Estimated by a model fitted to DFT

a film of Ag(111) (Fm-3m) on Sm2O2S(01-11) (P-3m1) was studied in surrogate r2SCAN+rVV10 (remark: this method failed a lab check: work of separation), where its interfacial work of separation equals 0.7 J/m².
Within surrogate r2SCAN+rVV10, R-3m Sb2Te3(0001) on Cmc21 Si2N2O(100) is found to have an interfacial work of separation of 0.7 J/m².
Within surrogate r2SCAN+rVV10, P63/mmc Sr(0001) on I4/mmm TaNi2(112) is found to have an interfacial work of separation of 2.3 J/m².
a film of SrMg2Bi2(10-11) (P-3m1) on ZnAs(010) (Pbca) was studied in surrogate r2SCAN+rVV10, where its interfacial work of separation equals 0.9 J/m².
Within surrogate r2SCAN+rVV10, a film of Ni2Si(101) (Pnma) on YGa2(10-11) (P6/mmm) is found to have an interfacial work of separation of 2.9 J/m².
Within surrogate r2SCAN+rVV10, a film of Ca3SiO(100) (Pnma) on MgF2(110) (P42/mnm) is found to have an interfacial work of separation of 0.8 J/m².
Within surrogate r2SCAN+rVV10, a film of Ni2B(110) (I4/mcm) on CaBr2(100) (Pnnm) (remark: this method failed a lab check: work of separation) is found to have an interfacial work of separation of 0.8 J/m².
a film of ZrH2(112) (I4/mmm) on TiAl(110) (P4/mmm) was studied in surrogate r2SCAN+rVV10, where its interfacial work of separation equals 2.4 J/m².
Within surrogate r2SCAN+rVV10, a film of Ti3Ge(101) (I-4) on HfB2(11-20) (P6/mmm) is found to have an interfacial work of separation of 4.3 J/m².
a film of LaZn(110) (Pm-3m) on Nb2C(011) (Pnma) was studied in surrogate r2SCAN+rVV10, where its interfacial work of separation equals 2.4 J/m².
a film of MoSi2(001) (I4/mmm) on AcH2(110) (Fm-3m) was studied in surrogate r2SCAN+rVV10, where its interfacial work of separation equals 1.6 J/m².
a film of TiSe(10-10) (P63/mmc) on BaAgSb(0001) (P63/mmc) was studied in surrogate r2SCAN+rVV10 (remark: this method failed a lab check: work of separation), where its interfacial work of separation equals 0.5 J/m².
F-43m InAs(110) on R-3m RbHoS2(10-14) was studied in surrogate r2SCAN+rVV10, where its interfacial work of separation equals 0.5 J/m².
Within surrogate r2SCAN+rVV10, a film of YSi(001) (Cmcm) on Cu3Al(001) (Pmmn) is found to have an interfacial work of separation of 2.2 J/m².
a film of PdTe(10-11) (P63/mmc) on La2O2S(0001) (P-3m1) was studied in surrogate r2SCAN+rVV10 (remark: this method failed a lab check: work of separation), where its interfacial work of separation equals 0.7 J/m².
Within surrogate r2SCAN+rVV10, Cmcm ZrGe2(001) on I4/mmm CaO2(001) (remark: this method failed a lab check: work of separation) is found to have an interfacial work of separation of 3.3 J/m².